Estimates, from a fitted model

Table. ML-estimated elastic constant C11 [GPa].
BaCo2As1.5V0.5O8 (R-3): 162
Cu0.98Au0.02: 171
Al-Au compound AlAu8: 176
strontium aluminum silver oxide Sr3Al6Ag2O13: 140
Zn2Si: 135
Ti-V compound Ti0.54V0.46: 148
Nb-Mo compound Nb0.73Mo0.27: 290
gallium hydride Ga0.2H1.8: 6.7
CaAg2O2: 121
PtGeSe4 (I41/amd): 62
lead barium oxide Pb0.9Ba0.1O1.968: 161
Mn3Nb2FeO9: 244
SrBrCl (P4/nmm): 62
potassium calcium fluoride (KCaF3): 111
Ce-Cd compound CeCd2: 84
SrMgC2O6: 187
EuSc2S2Se2: 113
CrPtNi: 317
BaLiMnB3O8: 153
Al0.91Sn0.09: 113
cobalt(III) sulfide (Co2S3): 179
PbBaClF3: 80
Au-Zn compound AuZn2: 136
BaPdSi2.98Ge0.02 (I4mm): 134